# Neural-network predictions for known or invented materials

compound  space group  functional  result
CuRh2GeO6  P21/c  ML-r²SCAN+U  enthalpy of formation -1.2 eV atom⁻¹
CdInAlSiAs4  Pc  ML-r²SCANh  ε(0) 12